Calculated results with some random noise added

Crystal; Space group; Case; Method; Remark; Result
germanium; -; nearest-neighbor pair of Sb at a Ge site and Al substituting for Ge; approximate HSE06; -; complex binding energy, Al_Ge(-1) + Sb_Ge(+1) → Al_Ge–Sb_Ge(0) 0.36 eV
zinc-blende GaSb; -; nearest-neighbor pair of an extra, interstitial hydrogen atom and an antimony vacancy; approximate HSE06; "v_Sb–H_i can rearrange into a lower defect; v_Sb can rearrange into a lower defect"; equilibrium binding energy at mid-gap 1.39 eV
α-quartz SiO2; P3221; complex of a C_Si substitution and P in place of one Si atom; approximate HSE06; the host may rearrange around C_Si–P_Si(-1); energy lowering upon pairing, C_Si(0) + P_Si(-1) → C_Si–P_Si(-1) 1.45 eV
CdTe; F-43m; Si migration by the interstitial mechanism, zinc-blende, charge 0; approximate HSE06; -; migration barrier (in all three dimensions) 0.6 eV
monoclinic HfO2; -; silicon replacing a hafnium atom paired with a Li_i interstitial; approximate HSE06; -; fixed-charge binding energy (q = +1) 0.97 eV
cuprite Cu2O; -; interstitially diffusing Si [0]; approximate r2SCAN; "The search reached its limit of time before it had tried every likely hop, so a lower path is likelier than usual; The lowest form's or the saddle's largest moves, in the smaller cell and then in HSE06, add up to over 0.8 Å, so HSE06's value is less sure"; rate-limiting migration barrier (in all three dimensions) 2.28 eV
wurtzite AlN; -; nearest-neighbour pair of the N vacancy and the Zn-on-Al substitution; approximate HSE06; -; fixed-charge binding energy for Zn_Al(0) + v_N(+2) → Zn_Al–v_N(+2) 2.7 eV
orthorhombic Si2N2O; -; +1 state of mobile interstitial Al; approximate r2SCAN; -; long-range migration barrier (along [0 0 1]) 1.27 eV